| crystal | space group | system | functional | remark | result |
|---|---|---|---|---|---|
| amorphous Ti75Hf18Ta7 oxide | - | - | ML-r2SCAN with HSE06's shift | a learned potential made the glass; this method failed a lab check | predicted Tauc gap 4.09 eV |
| amorphous Hf52W30La18 oxynitride with 44% N | - | - | ML-r2SCAN meta-GGA | a learned potential made the glass | static dielectric constant 22.3 |
| LiCu4Cd10Ga5S20 | P2 | point defect In_Cd | an ML model of the study of a defect (r2SCAN, against HSE06's band edges) | further charges may be stable | defect's formation energy in mid-gap, under the growth that favours it -0.03 eV |
| BaMg2P2 | P-3m1 | point defect Si_P, in the growth that favours it most | ML-r2SCAN+rVV10 with HSE06 band edges | further charges may be stable | formation energy with Fermi level in mid gap 1.32 eV |
| Nd2Ni3Al5 | C2 | - | ML-r2SCAN meta-GGA | - | shear modulus 52 GPa |
| amorphous Sn62Ge38 oxide | - | - | ML-r2SCAN+rVV10 | a learned potential made the glass | Young's modulus 99 GPa |
| melt-quenched amorphous Ta0.57Si0.24Ti0.13Hf0.06O2.285 | - | - | ML-r2SCAN meta-GGA | a learned potential made the glass | static dielectric constant 13.9 |
| Zn3Se2S | Cc | point defect N_Se, in the growth that favours it most | ML-r2SCAN with HSE06 band edges | further charges may be stable | formation energy with Fermi level in mid gap 1.65 eV |
| NiGe19Pt36 | Cm | - | ML-DFT (PBEsol) | - | predicted band gap 0.00 eV |
| Na4Zn3Te5 | Pnma | (001) surface | ML-r2SCAN meta-GGA | - | ionization energy 4.12 eV |
| amorphous Ga0.6Hf0.4O1.24N0.31 on InGaAs2 | - | - | ML-r2SCAN with hybrid band edges | a learned potential made the glass; this method failed a lab check | electron barrier 1.69 eV |
| 1L InSe contacted by W(100) | - | - | ML-r2SCAN+rVV10 with HSE06 band edges | this method failed a lab check | electron barrier 1.06 eV |
| H4SeS | R3c | (11-20) surface | ML-r2SCAN meta-GGA | - | ionization energy 6.22 eV |
| melt-quenched amorphous B0.62W0.2Sn0.18O1.89 | - | - | ML-r2SCAN+rVV10 | a learned potential made the glass | formation energy -2.26 eV/atom |
| Ba3Y2O6 | Pbam | - | ML-r2SCAN+U | - | electron effective mass 0.80 electron masses |
| CN3SO2F3 | P2_1/c | - | ML-r2SCAN+rVV10 | - | bulk modulus 11.2 GPa |
| Ba3Al5Si4BO20 | P2_12_12 | point defect O_i, in the growth that favours it most | ML-r2SCAN with HSE06 band edges | further charges may be stable | formation energy with Fermi level in mid gap 2.10 eV |
| melt-quenched amorphous SiYOxNy (Si:Y = 74:26, O:N = 60:40) | - | - | an ML model of a learned potential | - | density 3.42 g/cm³ |
| BaCr3O10 | P2_1/c | (100) surface plane, from the bulk band edges | ML-HSE06 hybrid DFT | - | ionization energy 9.02 eV |
| 1L PtS2 contacted by IrTe2 | - | - | ML-r2SCAN+rVV10 with HSE06 band edges | this method failed a lab check | electron barrier 0.86 eV |
| Sr4Ga2Ge4TeAs4 | P-1 | at 300 K | ML-r2SCAN+rVV10 | - | isotopically pure lattice thermal conductivity 1.36 W/(m K) |
| Y2Se3 | Fddd | point defect Hf_Y | ML-HSE06 hybrid DFT | further charges may be stable | transition level above valence band (+1/0) 2.00 eV |
| RhNb | Cmmm | (110) surface plane | ML-r2SCAN meta-GGA | - | work function 4.25 eV |
| ScGe(010) [Cmcm] on GaAs(110) [F-43m] | - | - | ML-r2SCAN+rVV10 with HSE06 band edges | this method failed a lab check | electron barrier 0.86 eV |